{"compound": "lutetium cobalt niobium oxide Lu12CoNb3O28", "space_group": "C2", "method": "ML-PBE0", "estimated bandgap [eV]": 2.86}
{"compound": "Ta-Nb-Fe-Co compound Ta6NbFe9Co2", "space_group": "P63mc", "method": "ML-r2SCAN", "G [GPa]": 97}